# Surrogate-model predictions for known or invented materials (not calculations)

Formula, Space group, System, Theory, Surface energy σ [J/m2]
Y3W2Si3C, P63/mcm, (11-20) surface, ML-r²SCAN+rVV10, 2.08
Ca3Sc4O9(10-10), "P-31c, No. 163", -, ML-r2SCAN meta-GGA, 1.33
V4Ge2N(001), "Pmc2_1, No. 26", -, ML-r2SCAN meta-GGA, 1.90
HfTiFe(001), "Imma, No. 74", -, ML-r²SCAN+rVV10, 2.52